ordered Mg0.4Cd0.6Te0.2S0.8 (I-4m2), In_Mg center | ML-r2SCAN+rVV10 with HSE06 band edges (remark: further charges may be stable) | transition level above valence band (+1/0): 1.62 eV
Al4SiC2 (P63/mmc), interchange of one Si atom and one C atom, charge: 0 | ML-DFT (r2SCAN) | energy to exchange two nearby atoms: 2.50 eV
LaGe on N-terminated diamond(111) | ML-r2SCAN with HSE06 band edges (remark: this method failed a lab check) | electron barrier: 0.95 eV
Sr2Ni7 (0001) surface (R-3m) | ML-RPBE | adsorption energy of S by RPBE: -2.46 eV
amorphous Co0.56B0.27Ti0.1Hf0.07 | ML-DFT (r2SCAN) (remark: a learned potential made the glass; the modulus is about 15% above a fully relaxed glass's) | Young's modulus: 192 GPa
KLi6IrSO9 (R-3m) | ML-DFT (r2SCAN) | mean electron effective mass: 10.3 electron masses
Sc3PdAl3Si2 (P-62m) | ML-DFT (r2SCAN) | formation energy: -0.83 eV per atom
SiGe (50% Ge)/SiGe (56.25% Ge) heterojunction (substrate: Si0.5Ge0.5(001)) | ML-HSE06+SOC (remark: this method failed a lab check) | hole barrier from the first layer into the second: -0.06 eV
Sr2PaNbO6 (P21/c) | ML-r2SCAN, from the Fermi surface | mean plasma frequency: 1.46 eV
MnNi6Ir5Au3 (I-42m) | ML-DFT (r2SCAN) | shear modulus: 89 GPa
SiGe3/a-Ti0.9B0.1O1.19N0.51 interface | ML-r2SCAN with hybrid band edges (remark: a learned potential made the glass; this method failed a lab check) | electron barrier: 0.49 eV
1L-phosphorene contacted by Cr(110) | ML-r2SCAN+rVV10 with HSE06 band edges (remark: this method failed a lab check) | electron barrier: 0.63 eV